Estimates for ideal, clean interfaces

compound; functional; remark; result
orthorhombic HfSi2(010) covered by cubic Nb3Al2C(100); ML-r2SCAN+rVV10; -; work of separation (WoS) 3.79 J m⁻²
rhombohedral TiNb3O6(10-11) covered by cubic GaP(110); ML-r2SCAN+rVV10; -; work of separation (WoS) 0.87 J m⁻²
tetragonal Ti5Te4(110) covered by tetragonal TaMoN(001); ML-r2SCAN+rVV10; -; work of separation (WoS) 0.92 J m⁻²
bcc V(110) covered by cubic LaZn(110); ML-r2SCAN+rVV10; -; work of separation (WoS) 2.97 J m⁻²
Pd(001)/Sr-terminated SrMoO3(001) interface; ML-r2SCAN+rVV10; this method has passed no lab check, and failed one on pairs that react; interfacial cleavage energy 1.72 J m⁻²
cubic HfRu(100) covered by Chevrel-phase Mo3Te4(11-20); ML-r2SCAN+rVV10; -; work of separation (WoS) 2.3 J m⁻²
tetragonal Zr2Ni(110) covered by C49 ZrSi2(010); ML-r2SCAN+rVV10; -; work of separation (WoS) 4.46 J m⁻²
Pm-3m AuZn(111) on R-3m Bi2Te2Se(0001); ML-r2SCAN+rVV10; this method failed a lab check: work of separation; work of separation (WoS) 0.79 J m⁻²
tetragonal Hf2Si(211) covered by δ-Ni2Si(001); ML-r2SCAN+rVV10; -; work of separation (WoS) 4.03 J m⁻²
hexagonal ZnO(10-10) covered by orthorhombic Ni3B(001); ML-r2SCAN+rVV10; this method failed a lab check: work of separation; work of separation (WoS) 2.85 J m⁻²
orthorhombic LaOS(201) covered by TaN(10-10) [P-6m2]; ML-r2SCAN+rVV10; this method failed a lab check: work of separation; work of separation (WoS) 1.2 J m⁻²
hexagonal YCuO2(11-22) covered by tetragonal BaNb4O6(001); ML-r2SCAN+rVV10; this method failed a lab check: work of separation; work of separation (WoS) 1.48 J m⁻²
triclinic HfZrO4(001) [baddeleyite (001)] covered by M'-GdTaO4(001); ML-r2SCAN+rVV10; -; work of separation (WoS) 2.78 J m⁻²
P4/nmm Ba2OTe(001) on Pnma CaTiO3(010); ML-r2SCAN+rVV10; -; work of separation (WoS) 0.55 J m⁻²
rhombohedral AgScO2(0001) covered by fcc Pd(110); ML-r2SCAN+rVV10; this method failed a lab check: work of separation; work of separation (WoS) 2.35 J m⁻²
P63/mmc Cd(0001) on Cmmm BiTi8O7(010); ML-r2SCAN+rVV10; -; work of separation (WoS) 1 J m⁻²
Fm-3m Au(111) on Fd-3m YNi2(110); ML-r2SCAN+rVV10; -; work of separation (WoS) 3.28 J m⁻²
perovskite PrScO3(100) covered by tetragonal Cr5B3(101); ML-r2SCAN+rVV10; this method failed a lab check: work of separation; work of separation (WoS) 2.44 J m⁻²
MAX-phase Ti2GaN(0001) covered by fcc Pd(111); ML-r2SCAN+rVV10; -; work of separation (WoS) 5.77 J m⁻²
Pbam Ca2SnO4(101) on F-43m CdTe(100); ML-r2SCAN+rVV10; -; work of separation (WoS) 0.68 J m⁻²
I41/a HfGeO4(001) on R-3m Tl2O(0001); ML-r2SCAN+rVV10; -; work of separation (WoS) 0.32 J m⁻²
cubic InSb(110) covered by cubic PdCu3(110); ML-r2SCAN+rVV10; this method failed a lab check: work of separation; work of separation (WoS) 2.25 J m⁻²
cubic AlP(100) covered by L12 HfIr3(100); ML-r2SCAN+rVV10; this method failed a lab check: work of separation; work of separation (WoS) 4.63 J m⁻²
trigonal V6C5(0001) covered by hexagonal Ti(0001); ML-r2SCAN+rVV10; -; work of separation (WoS) 6.47 J m⁻²
monoclinic BiVO4(11-1) covered by orthorhombic Ti3B4(001); ML-r2SCAN+rVV10; this method failed a lab check: work of separation; work of separation (WoS) 2.38 J m⁻²
monoclinic ZnSiO3(110) covered by cubic La(100); ML-r2SCAN+rVV10; this method failed a lab check: work of separation; work of separation (WoS) 2.16 J m⁻²
P21/m MoTe2(001) on P-62m Pd2Si(10-10); ML-r2SCAN+rVV10; -; work of separation (WoS) 1.38 J m⁻²
cubic Mg2Sn(111) covered by rock-salt PaN(111); ML-r2SCAN+rVV10; this method failed a lab check: work of separation; work of separation (WoS) 1.69 J m⁻²
tetragonal MnF2(101) covered by fcc Cu(111); ML-r2SCAN+rVV10; this method failed a lab check: work of separation; work of separation (WoS) 0.7 J m⁻²
PbFCl-type BaHBr(001) covered by cubic AuZn(110); ML-r2SCAN+rVV10; this method failed a lab check: work of separation; work of separation (WoS) 0.49 J m⁻²
Cmce Ga(111) on Fm-3m K2SnCl6(111); ML-r2SCAN+rVV10; this method failed a lab check: work of separation; work of separation (WoS) 0.45 J m⁻²
B2 PrMg(100) covered by orthorhombic Y4C5(010); ML-r2SCAN+rVV10; -; work of separation (WoS) 2.18 J m⁻²